Mn2Ru (P63/mmc)
functional: ML-DFT (PBEsol)
bulk modulus B0: 292 GPa

Cu2CdSiTe2S2 (Fmm2), Ge dopant on a S site, growth conditions giving the lowest defect formation energy
functional: ML-r2SCAN with HSE06 band edges
remark: further charges may be stable
formation energy (EF = Eg/2): 1.34 eV

Ca4As2O (P-3m1)
functional: ML-r2SCAN+rVV10
G: 35.4 GPa

Li3MnTeO6 (C2)
functional: ML-r2SCAN+U
predicted energy gap: 1.72 eV

junction between In0.9375Al0.0625As0.5P0.5 and Al0.25Ga0.75As0.1875Sb0.8125, strained to InAs (001)
functional: ML-HSE06+SOC
remark: this method failed a lab check
conduction band offset (Al0.25Ga0.75As0.1875Sb0.8125 relative to In0.9375Al0.0625As0.5P0.5): 0.61 eV

Ag2HgSnTe4 (211) (I-42m)
functional: ML-DFT (r2SCAN)
surface energy σ: 0.28 J m⁻²

CdHAsO4·H2O (Pbca)
functional: ML-DFT (r2SCAN)
hole effective mass mp*: 7.3 m_0

NiSb(10-10) on a BaZrO3(100) substrate
functional: ML-r2SCAN+rVV10 with HSE06 band edges
remark: this method failed a lab check
Ec − EF at the interface: 2.11 eV

BiNi electrode on Al2O3, interfacial oxygen 4.5 nm⁻²
functional: ML-DFT (r2SCAN)
remark: a learned potential made the glass; this method failed a lab check
effective work function: 5.02 eV

Bi12CoTa3O28 (P1), (112) surface
functional: ML-DFT (r2SCAN)
surface energy σ: 0.64 J m⁻²

AgBi2F11 (Ibam)
functional: ML-DFT (r2SCAN)
bulk modulus B0: 32.8 GPa

BaIn2Te4 (P4/nbm), for T = 300 K
functional: ML-r2SCAN+rVV10
phonon thermal conductivity of the isotopically pure crystal: 1.57 W/(m·K)